Estimated by a model fitted to DFT

1. film of cubic mercury polonide (110) on orthorhombic Y3TaO7 (100): ML-predicted r2SCAN+rVV10 (remark: this method failed a lab check: work of separation) work of separation 0.7 J/m²
2. film of cubic YPt2 (111) on orthorhombic BaPd (010): ML-predicted r2SCAN+rVV10 work of separation 2 J/m²
3. I41/amd TaBO4(110) on Pnma Cs2S(001): ML-predicted r2SCAN+rVV10 work of separation 0.5 J/m²
4. film of orthorhombic SRO (010) on cubic ErMg (110): ML-predicted r2SCAN+rVV10 work of separation 4.8 J/m²